Estimates, from a fitted model

# ML-estimated band gap energy [eV]; ML-estimated Debye temperature θ_D [K]
Be0.5Sr0.5Br2 (No. 166) 6.2 161
CeFe2GeLi8O10 2.6 553
Cs2Ca2.95Sr0.05S4 4.1 247
Ga6 Se15 Sr5 Zn1 2.6 224
Tl2In3AgSe6 (C2/c) 1.5 149
BaCoSe0.03S0.97O 1.3 275
B0.97Ga0.03 1.8 1194
Cs3Sb2Cl1.85I7.15 2.1 116
O13 P5 Rb1 7.5 388
Cd0.84Zn0.16O 2.5 351
C5.9Ir0.1H6 3.0 297
Mg4O3 4.7 779
HfZr0.9Si0.1O4 (P21) 5.5 516
Hf0.6Se4Ge2.4 1.1 210
Cd2NiP2O8 4.4 417
Bi2Te2.3Se0.7 0.23 166
TiH4C4O10 3.8 354
Mn3 Nb2 O8 2.7 462
Cu1.8Se0.3S0.7 (No. 225) 1.8 243
K1 P1 S4 Zn1 (No. 33) 3.5 243
Br3 Co1 Rb1 2.9 141
CeBS2.4Se0.6 2.3 269
Bi4 Eu3 O9 1.7 244
Cs4Hg0.3Zn0.7Se4HO0.5 2.0 125
Br6 Na2 O18 Pt1 2.8 239
Ag1 Rb3 Te2 2.6 118
Rb2SiI5.6Br0.4 2.1 103
Er9 La10 Se27 1.6 229
Li2MgSnS4 3.2 316
Al0.46In1.54Se3 2.1 195
CuIn0.54Al0.46Te2 1.4 209
Gd3 In3 Pb2 S5 Se6 1.5 210